| Formula | Space group | Case | Method | Remark | Result |
|---|---|---|---|---|---|
| Sn6Ag5Ta | Cmmm | - | ML-DFT (r2SCAN) | - | formation energy 0.2 eV/atom |
| In0.9375Ga0.0625As0.5625P0.4375–AlAs heterointerface, strained to GaAs (001) | - | - | ML-HSE06 + spin-orbit coupling | this method failed a lab check | CBM of the second layer relative to the first layer 0.6 eV |
| Ag2Al2SSe3 | C2, No. 5 | Ag vacancy defect (v(Ag)) | ML-r2SCAN+rVV10 with HSE06 band edges | further charges may be stable | (0/-) CTL above the VBM 0.2 eV |
| C24H8O6 | P2_1/c, No. 14 | - | ML-DFT (r2SCAN) | - | valence-band hole effective mass 5 m0 |
| Ti2Pd3 on InGaAs2(110) | - | - | ML-r2SCAN with HSE06 band edges | this method failed a lab check | electron barrier height -0.1 eV |
| TiSi2(010) (Cmcm)/Cu2WS4(001) (I-42m) | - | - | ML-r2SCAN+rVV10 with HSE06 band edges | this method failed a lab check | electron barrier height 0.6 eV |
| LaAlO3(10-14) (R-3c) covered by Ir3Ge7(110) (Im-3m) | - | - | ML-r2SCAN+rVV10 | this method failed a lab check | work of interfacial separation 1.2 J/m² |
| Ba2Ca2Zr2ZnCdTe10 | P-4, No. 81 | - | ML-hybrid DFT (HSE06) | - | estimated bandgap energy 1.1 eV |
| NbN(100)/1L-MoSi2N4 junction | - | - | ML-r2SCAN+rVV10 with HSE06 band edges | this method failed a lab check | electron barrier height -0.2 eV |
| TaV2Sb2S4 | P3m1, No. 156 | - | ML-r2SCAN+rVV10 | - | plasma energy 3.0 eV |
| La2O3(0001) (P-3m1)/PbBrF(001) (P4/nmm) | - | - | ML-r2SCAN+rVV10 with HSE06 band edges | - | VBM of the film relative to the substrate 1.1 eV |
| ZrSc4C4 | P1, No. 1 | - | ML-r2SCAN, quasi-harmonic to first order | - | mean linear thermal expansion coefficient at 300 K from r2SCAN 7 ppm/°C |
| La6Ru2Zn | C2/m, No. 12 | - | ML-DFT (r2SCAN) | - | formation energy -0.2 eV/atom |
| TaSe2(120) surface | Pnnm, No. 58 | - | ML-r2SCAN+rVV10 | - | workfunction 5.2 eV |
| In2Te3 | I41md | Mg on In's site | ML-r2SCAN+rVV10 with HSE06 band edges | further charges may be stable | (0/-) CTL above the VBM 0.3 eV |
| BiPuF7 | P21 | - | ML-DFT (r2SCAN) | - | effective mass of electrons 38 m0 |
| ScPd3Pb6Au3 | Pm-3m, No. 221 | - | ML-DFT (r2SCAN) | - | room-temperature resistivity 40 μΩ-cm |
| Pd2NiAl | P4/mmm, No. 123 | neutral Ni vacancy defect (v(Ni)), under nickel-rich conditions | ML-DFT (r2SCAN) | - | formation enthalpy 1.1 eV |
| TlLiCl4 | C2/c, No. 15 | - | ML-r2SCAN+rVV10 | - | modulus of rigidity (G) 8 GPa |
| BaY2ZnO5(011) surface | Pnma, No. 62 | - | ML-r2SCAN+rVV10 | - | ionization potential 4.7 eV |
| In0.5625Al0.1875Ga0.25P–AlSb heterointerface, strained to InAs (001) | - | - | ML-HSE06 + spin-orbit coupling | this method failed a lab check | CBM of the second layer relative to the first layer 0.8 eV |
| amorphous Ag34Ga17S49 (at.%) | - | - | ML-r2SCAN+rVV10 | a learned potential made the glass | per-atom formation energy -0.3 eV/atom |
| AlGa3N4(010) (Cm) [wurtzite (11-20)] covered by Mo3Si(100) (Pm-3n) | - | - | ML-r2SCAN+rVV10 | this method failed a lab check | work of interfacial separation 2.8 J/m² |
| Sr3La4O9(201) surface | Cc, No. 9 | - | ML-DFT (r2SCAN) | - | specific surface energy 0.9 J/m² |
| P4/mmm TiAl(110) on P42/mnm MgSb2O6(101), fit 3 | - | - | ML-r2SCAN+rVV10 with HSE06 band edges | this method failed a lab check | electron barrier height -0.2 eV |
| Sc4Au3In | R-3m, No. 166 | - | ML-DFT (r2SCAN) | - | bulk modulus B 102 GPa |
| rhombohedral SmOF | - | Pm substitutional on Sm (Pm(Sm)) | ML-hybrid DFT (HSE06) | further charges may be stable; 4f levels left out | (0/-) CTL above the VBM 5.9 eV |
| Pmmn Ag3Sn(001) on Pm-3m ScAl3(111) | - | - | ML-r2SCAN+rVV10 | this method failed a lab check | work of interfacial separation 1.9 J/m² |
| In2S3 | I41/amd | interstitial Na, in the growth that favours it most | ML-r2SCAN with HSE06 band edges | further charges may be stable | formation energy (E_F = E_g/2) -0.7 eV |
| Mg2In2S5 | P-3m1 | - | ML-r2SCAN+rVV10 | - | valence-band hole effective mass 2.3 m0 |
| MgMoN2(0001) (P6_3/mmc)/Ba2ZnN2(101) (I4/mmm) | - | - | ML-r2SCAN+rVV10 with HSE06 band edges | - | VBM of the film relative to the substrate 1.4 eV |
| Ru-terminated caesium chloride-type RuSi(111) with a Ni(111) overlayer | - | - | ML-r2SCAN+rVV10 | this method failed a lab check | work of separation (WoS) 3.8 J/m² |